Values estimated by a neural network for possibly hypothetical materials.

[ML-HSE06] Eu2LaPtO6 (space group C2/m): predicted band-gap energy = 0.2 eV